Predictions of a model fitted to DFT for real and hypothetical materials

With ML-r²SCAN+rVV10, we obtain for glassy Ge28S46Se26 (remark: a learned potential made the glass) a formation energy E_f of -0.2 eV per atom. With ML-r²SCAN with HSE06 band edges, we obtain for a nitrogen substitutional on tellurium (N_Te) in tungsten telluride (WTe2) in P63/mmc, no. 194 (remark: further charges may be stable) a charge-state transition level (0/-) referenced to the VBM of 0.5 eV.